VNb3C4 in Cmmm, no. 65; ML-r2SCAN; bulk modulus: 302 GPa
CaMg4Au2 in P42/mnm; ML-r2SCAN; bulk modulus: 56 GPa